- ReRu6Ga5 [Cmmm]: ML-r2SCAN meta-GGA highest plasma frequency 4.52 eV
- Mg3Al3Zn5Rh6Au [Immm]: ML-r2SCAN meta-GGA highest plasma frequency 5.07 eV
- Sc2Hf3Si4 [P21/c]: ML-r2SCAN meta-GGA highest plasma frequency 2.54 eV
- Ca4RhBi [C2/c]: ML-r2SCAN meta-GGA highest plasma frequency 2.28 eV
- Ba3Al2Si3 [Cmcm]: ML-r2SCAN meta-GGA highest plasma frequency 2.27 eV
- FeCuPt2Rh [R3]: ML-r2SCAN meta-GGA highest plasma frequency 4.14 eV
- ZrPt3B2 [P6/mmm]: ML-r2SCAN meta-GGA highest plasma frequency 6.69 eV
- Y5P4Se [I4/m]: ML-r2SCAN meta-GGA highest plasma frequency 3.75 eV
- Sc6Rh2SbTe3 [C2/m]: ML-r²SCAN+rVV10 highest plasma frequency 2.48 eV
- MgIn4S2 [Cmmm]: ML-r²SCAN+rVV10 highest plasma frequency 5.94 eV
- Y2Mg2CrSn3Au14 [P4/mmm]: ML-r2SCAN meta-GGA highest plasma frequency 5.01 eV
- SrHg2ZnGa2 [P-3m1]: ML-r2SCAN meta-GGA highest plasma frequency 6.27 eV
- Sc6Ta5Nb9Ru20 [Cmm2]: ML-r2SCAN meta-GGA highest plasma frequency 3.88 eV
- MgTl6Zn5 [Cmmm]: ML-r2SCAN meta-GGA highest plasma frequency 7.75 eV
- FeAs (iron arsenide) [Pnma]: ML-r2SCAN meta-GGA highest plasma frequency 0.98 eV
- CaCd3Sn2 [C2/m]: ML-r2SCAN meta-GGA highest plasma frequency 3.75 eV
- Pa3Te2 [C2/c]: ML-r2SCAN meta-GGA highest plasma frequency 2.08 eV
- Li3Ta3Mo30Pb [Pbam]: ML-r2SCAN meta-GGA highest plasma frequency 4.74 eV
- CrPt9Bi2 [P4/mmm]: ML-r2SCAN meta-GGA highest plasma frequency 2.78 eV
- Eu4Ca3Sn3N2 [R-3]: ML-r2SCAN meta-GGA highest plasma frequency 1.28 eV
- Hf4CoN2 [Cmcm]: ML-r2SCAN meta-GGA highest plasma frequency 3.93 eV
- Rh9Ga2Sb [P4/mmm]: ML-r2SCAN meta-GGA highest plasma frequency 4.38 eV
- Hf4Ti4MnN5 [C2/c]: ML-r2SCAN meta-GGA highest plasma frequency 3.27 eV
- WMnB3 [Cmcm]: ML-r2SCAN meta-GGA highest plasma frequency 4.92 eV
- Al2ZnFe3SnRh3 [R-3m]: ML-r2SCAN meta-GGA highest plasma frequency 3.76 eV
- TaCr3Co5RuPt [P31m]: ML-r2SCAN meta-GGA highest plasma frequency 2.63 eV
- La2ZrAu4Ge3 [P-4m2]: ML-r2SCAN meta-GGA highest plasma frequency 2.72 eV
- Sc5Al11 [P4mm]: ML-r2SCAN meta-GGA highest plasma frequency 4.10 eV
- V5Mn4 [P-3m1]: ML-r2SCAN meta-GGA highest plasma frequency 3.76 eV
- LaRh12B6 [R-3m]: ML-r2SCAN meta-GGA highest plasma frequency 3.41 eV
- Y4BTe3 [Cmmm]: ML-r2SCAN meta-GGA highest plasma frequency 3.06 eV
- BaSrZn2Ag3 [Cmcm]: ML-r2SCAN meta-GGA highest plasma frequency 4.27 eV